Learned estimates of DFT results for materials that may not exist:

Formula & Symmetry & Case & Functional & VBM depth below vacuum [eV] \\
\hline
BeCd$_{2}$MgS$_{4}$(100) surface & I$\bar{4}$, no. 82 & - & ML-r2SCAN+rVV10 & 6.48 \\
BBeGaO$_{4}$(110) surface & I2$_{1}$2$_{1}$2$_{1}$, no. 24 & - & ML-r²SCAN & 7.10 \\
AlHO$_{4}$Si(111) surface & P2/m, no. 10 & - & ML-r²SCAN & 7.03 \\
Mg$_{3}$O$_{12}$S$_{2}$Se(010) surface & Cmcm, no. 63 & - & ML-r²SCAN & 8.25 \\
NaFe2O2(BO3) & Pbam & (201) surface & ML-r²SCAN & 4.93 \\
AuIn32As7P24 & Cmm2 & (110) surface & ML-r2SCAN+rVV10 & 5.21 \\
As$_{2}$MgSe$_{7}$Sr(10$\bar{4}$) surface & P2$_{1}$/c, no. 14 & - & ML-r²SCAN & 5.63 \\
Mg$_{5}$N$_{6}$Si$_{2}$(001) surface & P1, no. 1 & - & ML-r²SCAN & 3.92 \\